Ho2Ni2Pb (space group Cmmm)
functional: ML-DFT-r2SCAN
imaginary dielectric function ε_2 (interband only) at 1.5 eV: 20.0

SnInRu14 (space group Cmmm)
functional: ML-DFT-r2SCAN
imaginary dielectric function ε_2 (interband only) at 1.5 eV: 57.9

NiLa2Ge2 (space group P4/mbm)
functional: ML-DFT-r2SCAN
imaginary dielectric function ε_2 (interband only) at 1.5 eV: 20.8

PdY4 (space group Ibam)
functional: ML-DFT-r2SCAN
imaginary dielectric function ε_2 (interband only) at 1.5 eV: 20.7

Al7Os4Ba3 (space group Fmmm)
functional: ML-DFT-r2SCAN
imaginary dielectric function ε_2 (interband only) at 1.5 eV: 16.5

La6MgY5 (space group Immm)
functional: ML-DFT-r2SCAN
imaginary dielectric function ε_2 (interband only) at 1.5 eV: 28.1

SnPd8 (space group I4/mmm)
functional: ML-DFT-r2SCAN
imaginary dielectric function ε_2 (interband only) at 1.5 eV: 24.6

ZnCu2Ti8 (space group Cmc21)
functional: ML-DFT-r2SCAN
imaginary dielectric function ε_2 (interband only) at 1.5 eV: 31.4